Surrogate-model predictions

## wurtzite GaN in P63mc, Ba on Ga's site next to F on N's site
ML-predicted HSE06 results
remark: shallow levels aren't counted
transition level ε(+/2+) measured down from the CBM: 3.1 eV

## zircon (ZrSiO4), interstitial Ni atom next to a B dopant on a Zr site (Ni_i–B_Zr)
ML-HSE06 results
E_bind (> 0 is attractive) for neutral defects: 4.6 eV

## polar orthorhombic hafnium(IV) oxide in Pca2_1, interstitial Cr (Cr_i) diffusion, +2 charge state
ML-estimated HSE06 results
migration barrier: 2.82 eV

## zircon-type hafnium(IV) silicate in I4_1/amd, interstitial vanadium diffusion, +5 charge state
estimated r2SCAN results
migration barrier: 1.25 eV

## diamond-cubic carbon in Fd-3m, interstitial Zn (Zn_i) diffusion, neutral
estimated r2SCAN results
migration barrier: 3.07 eV

## fluorite calcium difluoride, interstitial H atom next to a Ga dopant on a Ca site (H_i–Ga_Ca)
surrogate HSE06 results
remark: shallow levels aren't counted
transition level ε(2-/0) measured from the VBM: 8.24 eV

## alpha-Al2O3 in R-3c, Fe on Al's site next to Ti on Al's site
ML-estimated HSE06 results
E_bind (> 0 is attractive) for Fe_Al⁻ + Ti_Al⁻ ⇌ (Fe_Al-Ti_Al)²⁻: -0.17 eV

## monoclinic gallium sesquioxide, interstitial K atom next to a Re dopant on a Ga site (K_i–Re_Ga)
ML-HSE06 results
E_bind (> 0 is attractive) for Re_Ga²⁺ + K_i⁺ ⇌ (Re_Ga-K_i)³⁺: -0.73 eV

## gallium(III) antimonide, Y dopant on a Ga site next to a F dopant on a Sb site (Y_Ga–F_Sb)
ML-estimated HSE06 results
remark: shallow levels aren't counted
transition level ε(+/2+) measured from the VBM: 0.19 eV

## BN in F-43m, Zr on B's site next to interstitial Fe
ML-estimated HSE06 results
remark: shallow levels aren't counted
transition level ε(2+/3+) measured from the VBM: 0.81 eV

## cadmium(II) telluride, interstitial Mo (Mo_i) diffusion, +3 charge state
ML-r2SCAN results
migration barrier: 1.13 eV

## cubic Y2O3 in Ia-3, Li on Y's site next to interstitial H
surrogate HSE06 results
E_bind (> 0 is attractive) for Li_Y⁺ + H_i⁺ ⇌ (Li_Y-H_i)²⁺: 0.53 eV

## indium monophosphide, interstitial C atom next to a Ta dopant on an In site (C_i–Ta_In)
estimated HSE06 results
E_bind (> 0 is attractive) for Ta_In²⁺ + C_i⁰ ⇌ (Ta_In-C_i)²⁺: 0.62 eV

## 4H-carborundum in P6_3mc, interstitial Na atom next to an As dopant on a Si site (Na_i–As_Si)
ML-HSE06 results
E_bind (> 0 is attractive) for neutral defects: 0.35 eV

## cubic BAs in F-43m, Mg on B's site next to Si on As's site
surrogate HSE06 results
E_bind (> 0 is attractive) for Mg_B⁻ + Si_As⁻ ⇌ (Mg_B-Si_As)²⁻: -0.84 eV

## wurtzite AlN in P63mc, B on Al's site next to Sr on Al's site
ML-estimated HSE06 results
remark: shallow levels aren't counted
transition level ε(-/0) measured from the VBM: 1.63 eV